Estimates for ideal, clean interfaces

When Fm-3m Ag(110) on F-43m AlSb(110) is calculated with ML-estimated r²SCAN+rVV10 (remark: this method failed a lab check: work of separation), the work of separation (WoS) is 1.13 J m-2.
When TaS₃(101̄) [P2₁/m] on CuGaSe₂(101) [I4̄2d] is calculated with ML-estimated r²SCAN+rVV10 (remark: this method failed a lab check: work of separation), the work of separation (WoS) is 0.34 J m-2.
When Cmmm BiTi8O7(010) on Pm-3m LaB6(111) is calculated with ML-estimated r²SCAN+rVV10, the work of separation (WoS) is 1.13 J m-2.
We ran ML-estimated r²SCAN+rVV10 on Im-3m Ta(100) on F-43m SiC(100) (remark: this method failed a lab check: work of separation) and found that its work of separation (WoS) is 5.15 J m-2.
When I41md NbAs(001) on C2/c LiTa3O8(010) is calculated with ML-estimated r²SCAN+rVV10 (remark: this method failed a lab check: work of separation), the work of separation (WoS) is 3 J m-2.
We ran ML-estimated r²SCAN+rVV10 on SrSn₂As₂(0001) [R3̄m] on Ni₂Si(001) [Pnma] and found that its work of separation (WoS) is 1.59 J m-2.
We ran ML-estimated r²SCAN+rVV10 on Hf(0001)/RuO₂(101) (remark: this method has passed no lab check, and failed one on pairs that react) and found that its interfacial cleavage energy is 5.88 J m-2.
When Cmc21 Sr2Nb2O7(010) on Pnma Na2S5(110) is calculated with ML-estimated r²SCAN+rVV10, the work of separation (WoS) is 0.36 J m-2.